Rough figures, taken from calculations and perturbed at random.

Within approximate r²SCAN, the segregation energy at the most favorable site for Zn solute in hcp Co at 400 K comes to about -0.12 eV.
At the approximate r²SCAN level, the segregation energy at the most favorable site for Tl solute in hcp Co at 400 K is about -0.7 eV.
For Ru in Pt at 750 K, the segregation energy at the most favorable site at the approximate r²SCAN level of theory is -0.15 eV.
The approximate r²SCAN functional places the segregation energy at the most favorable site for Ga in Au at 650 K at about -0.16 eV.
If you need the segregation energy at the most favorable site for Sb in Ru at 500 K, approximate r²SCAN gives -1.2 eV.
